Machine-learning estimates for materials that may not exist:

Mo(Bi) alloy at 800 K
functional: ML-r2SCAN meta-GGA
free energy of segregation to grain boundaries: -1.61 eV

HfTi2C3(031) (Immm)
functional: ML-r2SCAN meta-GGA
work function: 4.31 eV

Sm2GeS4 (Cccm)
functional: ML-r2SCAN meta-GGA
hole mass: 0.66 m_e

non-crystalline Co35Ni20Zr45
functional: ML-r2SCAN meta-GGA
remark: a learned potential made the glass
density: 7.70 g/cm³

W(Tl) alloy at 750 K
functional: ML-r2SCAN meta-GGA
free energy of segregation to grain boundaries: -1.86 eV

Tb2MgHfO6 (Ibca)
functional: ML-r2SCAN, with HSE06's ε∞
static permittivity: 14.6

HfCo2–Ge(111) interface
functional: ML-r2SCAN with HSE06 band edges
remark: this method failed a lab check
electron barrier: 0.46 eV

Bi2SiO5(100)/Ca2Ge(011) interface
functional: ML-r2SCAN+rVV10 with HSE06 band edges
valence offset (film less substrate): -3.08 eV